Machine-learning estimates, not calculations

Q: What does ML-predicted r2SCAN+rVV10 give for SrHg (110)/LaSF (001) (remark: this method failed a lab check: work of separation)?
A: The work of separation is 0.87 J m⁻².

Task: estimate the ML-predicted r2SCAN+rVV10 result for AlInP₂ (100) [zincblende (110)]/TiS₃ (101̄).
Answer: work of separation 0.33 J m⁻²